triclinic Ag₈BiGa₇Se₈S₈ (101̄) (space group No. 1) by ML-RPBE → energy of hydrogen adsorption with the revised Perdew–Burke–Ernzerhof (RPBE) functional 0.3 eV